# Properties predicted by machine learning for materials that may not exist (not first-principles results)

Ra16GaZr15O48 [P1]
functional: ML-r2SCAN
G: 77 GPa